Estimated by a model fitted to DFT

Calculations on NiAl(110) on top of Cr5B3(112) with ML-predicted r²SCAN+rVV10 yield a work of interfacial separation of 4.25 J m-2.
With ML-predicted r²SCAN+rVV10, we obtain for ZrW2(110) on top of V3S(100) a work of interfacial separation of 4.75 J m-2.
Calculations on MoP(10-10) on top of WC(10-10) with ML-predicted r²SCAN+rVV10 yield a work of interfacial separation of 2.53 J m-2.
Calculations on Zr2Si(101) on top of Ru5Si3(010) with ML-predicted r²SCAN+rVV10 yield a work of interfacial separation of 4.32 J m-2.
Calculations on MoO3(100) on top of CuCl(110) with ML-predicted r²SCAN+rVV10 yield a work of interfacial separation of 0.48 J m-2.
With ML-predicted r²SCAN+rVV10, we obtain for P21/m Ir4Si5(100) on Fm-3m SnF3(111) (remark: this method failed a lab check: work of separation) a work of interfacial separation of 1.2 J m-2.
With ML-predicted r²SCAN+rVV10, we obtain for P-3m1 Er2O2Se(01-11) on Fm-3m CeO2(110) a work of interfacial separation of 1.08 J m-2.
With ML-predicted r²SCAN+rVV10, we obtain for Pm-3m MgAu(100) on P42/mnm RuO2(100) a work of interfacial separation of 2.83 J m-2.
Calculations on CuAl(11-2) on top of SrAs(10-10) with ML-predicted r²SCAN+rVV10 (remark: this method failed a lab check: work of separation) yield a work of interfacial separation of 1.79 J m-2.
Calculations on Ti3Se4(10-10) on top of W5Si3(101) with ML-predicted r²SCAN+rVV10 yield a work of interfacial separation of 2.53 J m-2.
Calculations on the ZrSi(111)–Ti(0001) interface with ML-predicted r²SCAN+rVV10 (remark: this method has passed no lab check, and failed one on pairs that react) yield a work of separation (WoS) of 3.98 J m-2.
Calculations on monoclinic MoO2(010) on top of TbMg(110) with ML-predicted r²SCAN+rVV10 yield a work of interfacial separation of 3.36 J m-2.